Within ML-r2SCAN+U, magnesium molybdenum selenide (MgMo2Se4) (Pmmn) is found to have a vibrational Helmholtz free energy at 600 K of -134 meV/atom.